Estimates from a network trained on simulations for real and hypothetical materials (not first-principles results):

At the ML-r2SCAN level, glassy Bi$_{0.46}$Y$_{0.3}$Ti$_{0.24}$O$_{1.62}$ (remark: a learned potential made the glass) shows a static relative permittivity of 23.9.